# Learned estimates of DFT results for real and hypothetical materials (not first-principles results)

BaAg2ThS4 in I222; ML-r2SCAN+rVV10 and r2SCAN; largest shear thickness coupling k2 1 %
MnCr<sub>2</sub>Co<sub>2</sub>NiO<sub>9</sub> in No. 146; ML-r2SCAN+U and HSE06; largest shear thickness coupling k2 0 %
CdZnTeS in Cc; ML-r2SCAN+rVV10 and r2SCAN; largest shear thickness coupling k2 1 %
Ca<sub>2</sub>Zn<sub>2</sub>O<sub>2</sub>TeSe in No. 156; ML-r2SCAN; largest shear thickness coupling k2 6 %
GaP<sub>2</sub> in No. 96; ML-r2SCAN; largest shear thickness coupling k2 0 %
AgInSiTe<sub>4</sub> in No. 82; ML-r2SCAN+rVV10 and r2SCAN; largest shear thickness coupling k2 1 %
C<sub>4</sub>H<sub>12</sub>BRbO<sub>12</sub>Sr in No. 1; ML-r2SCAN+rVV10 and r2SCAN; largest shear thickness coupling k2 7 %
Na<sub>2</sub>B<sub>3</sub>Te<sub>12</sub>P<sub>4</sub>S in No. 43; ML-r2SCAN; largest shear thickness coupling k2 2 %
Bi2P4O13 in C2221; ML-r2SCAN; largest shear thickness coupling k2 0 %
Sr<sub>2</sub>CaTi<sub>3</sub>O<sub>9</sub> in No. 155; ML-r2SCAN; largest shear thickness coupling k2 8 %
Y5Ni2O12 in Pmn21; ML-r2SCAN+U and HSE06; largest shear thickness coupling k2 0 %
potassium diselenide (K<sub>2</sub>Se<sub>2</sub>) in No. 189; ML-r2SCAN+rVV10 and r2SCAN; largest shear thickness coupling k2 0 %
Na<sub>2</sub>Sr<sub>2</sub>(CO<sub>3</sub>)<sub>3</sub> in No. 38; ML-r2SCAN; largest shear thickness coupling k2 1 %
SnC<sub>4</sub>O<sub>7</sub> in No. 31; ML-r2SCAN; largest shear thickness coupling k2 7 %
InFe<sub>2</sub>F<sub>9</sub> in No. 150; ML-r2SCAN; largest shear thickness coupling k2 2 %
MgZn<sub>2</sub>SO<sub>6</sub> in No. 143; ML-r2SCAN; largest shear thickness coupling k2 4 %